formula, symmetry, system, method, "ionization energy of the deepest defect level, measured from the nearer band edge [eV]"
CaHg2Se3, Cc, interstitial N, "ML-r2SCAN+rVV10, against HSE06's band edges", 0.458
magnesium orthosilicate, Pnma, In_{Si} defect, "ML-r2SCAN, against HSE06's band edges", 2.11